- Co2Ni4Sc (space group I4/mmm): ML-r²SCAN VLT (10 nm film) 19 %
- Ag2AuPd2 (space group P4/mbm): ML-r²SCAN VLT (10 nm film) 30 %
- Mn6OI (space group P-31c): ML-r²SCAN VLT (10 nm film) 32 %
- HfTiP2 (space group P63mc): ML-r²SCAN VLT (10 nm film) 30 %
- Zr3Au2Al (space group P4/mmm): ML-r²SCAN VLT (10 nm film) 31 %
- Ba2CaIr4Ge4 (space group P-1): ML-r²SCAN VLT (10 nm film) 33 %
- Sr3In2Ga9 (space group Immm): ML-r²SCAN VLT (10 nm film) 16 %
- PRhTh2 (space group Cmcm): ML-r²SCAN VLT (10 nm film) 30 %
- Ac4Rh2AgZn (space group P-6m2): ML-r2SCAN+rVV10 VLT (10 nm film) 32 %
- Cu20LuPd2Si (space group F-43m): ML-r²SCAN VLT (10 nm film) 28 %
- Mn6Ge8Pd3Ru2Au (space group P212121): ML-r²SCAN VLT (10 nm film) 23 %
- Nb3GaAu (space group C2/m): ML-r²SCAN VLT (10 nm film) 19 %
- Sn2Tm3W3Zr (space group Cm): ML-r²SCAN VLT (10 nm film) 24 %
- BaBi2Ni2 (space group I4/mmm): ML-r²SCAN VLT (10 nm film) 42 %
- As2Ti3 (space group Fddd): ML-r²SCAN VLT (10 nm film) 29 %
- Cu5PtSc6 (space group Cmmm): ML-r²SCAN VLT (10 nm film) 54 %
- AuPdZn (space group Cmcm): ML-r²SCAN VLT (10 nm film) 33 %
- Ir2InGe2 (space group I4/mmm): ML-r²SCAN VLT (10 nm film) 32 %
- InNi5 (space group Cmmm): ML-r²SCAN VLT (10 nm film) 25 %
- Mg2Ni3Si (space group P63/mmc): ML-r²SCAN VLT (10 nm film) 29 %
- AlOSc2Zr (space group P4/mmm): ML-r²SCAN VLT (10 nm film) 19 %
- Mg4PdPt3Ru8 (space group Fm-3m): ML-r²SCAN VLT (10 nm film) 14 %
- Au4In42Mg7Sb3Y7 (space group P3): ML-r²SCAN VLT (10 nm film) 15 %
- CuIn2Pd3 (space group P4/mmm): ML-r²SCAN VLT (10 nm film) 44 %
- Al12Pd2Sn5Ti5 (space group P4/nmm): ML-r²SCAN VLT (10 nm film) 20 %
- Ge3In7 (space group C2/m): ML-r²SCAN VLT (10 nm film) 12 %
- Ac6As3CS4Sc2 (space group P-3): ML-r²SCAN VLT (10 nm film) 61 %
- Y3Mg3Au2Zn (space group P-62m): ML-r²SCAN VLT (10 nm film) 27 %
- Ge10La3Mg3Pd24Te12 (space group P-3m1): ML-r²SCAN VLT (10 nm film) 29 %
- Mg23Nd6Si (space group Fm-3m): ML-r²SCAN VLT (10 nm film) 21 %
- La6Al2In3Cu7Si (space group Pmma): ML-r²SCAN VLT (10 nm film) 27 %
- CuGaSc (space group Pnma): ML-r²SCAN VLT (10 nm film) 35 %